- La3YCu4S8 (Cm): ML-DFT-r2SCAN predicted band gap 1.4 eV
- tetragonal Rb2Na2Al2SbTe2I3 (P-4m2): ML-r2SCAN+rVV10 predicted band gap 1.6 eV
- monoclinic CeCoAg3SF8 (Cm): ML-DFT-r2SCAN predicted band gap 0.5 eV
- HfSn2Zn8 (Immm): ML-DFT-r2SCAN predicted band gap 0.0 eV
- Y6SbP2S3 (C2/m): ML-DFT-r2SCAN predicted band gap 0.0 eV
- BaPt2Au5 (Immm): ML-DFT-r2SCAN predicted band gap 0.0 eV
- AlTlIr6O12 (Cmcm): ML-DFT-r2SCAN predicted band gap 0.0 eV
- tetragonal LiCuPaSe3 (I-4): ML-DFT-r2SCAN predicted band gap 0.5 eV
- tetragonal CaAu2Ga4 (I4/m): ML-DFT-r2SCAN predicted band gap 0.0 eV
- monoclinic Ga6H18I4N2Tl (P2_1/c): ML-r2SCAN+rVV10 predicted band gap 2.8 eV
- monoclinic Cr6ON5 (C2/m): ML-DFT-r2SCAN predicted band gap 0.0 eV
- tetragonal Mg3Ir2Pt (P4/mmm): ML-DFT-r2SCAN predicted band gap 0.0 eV
- MnCu4Zn (C2/m): ML-DFT-r2SCAN predicted band gap 0.0 eV
- Ce3Y4MgN6 (Pmmm): ML-DFT-r2SCAN predicted band gap 0.0 eV
- tetragonal Ca6Mg4S5F10 (I-42m): ML-DFT-r2SCAN predicted band gap 3.5 eV
- orthorhombic CaIr2O5 (Cmc2_1): ML-DFT-r2SCAN predicted band gap 0.0 eV